Learned estimates of DFT results for possibly hypothetical materials

compound & theory & remark & density [g/cm³] \\
\hline
a-SiO2-BaO-HfO2 (molar ratio 51:40:9) & ML-r²SCAN+rVV10 & a learned potential made the glass & 4.42 \\
amorphous Hf68Al32 oxide & ML-r²SCAN+rVV10 & a learned potential made the glass & 7.94 \\